Estimates, from a fitted model

Working with LuPd0.98In0.02Sb [F-43m, No. 216]? Remember its ML-estimated longitudinal sound speed is 3.8 km/s.
Working with K2BiH3C2O7? Remember its ML-estimated longitudinal sound speed is 3.7 km/s.